Estimated by a model fitted to DFT

At the ML-predicted r2SCAN level, N migration by the vacancy mechanism in AlAs [F-43m] (zinc-blende, on As's site, paired with a vacancy of As, charge +3) shows a migration enthalpy of 2.24 eV.

According to ML-r2SCAN, migration of interstitial silicon in BAs [F-43m] (zinc-blende, charge 0) has a migration barrier of 1.28 eV.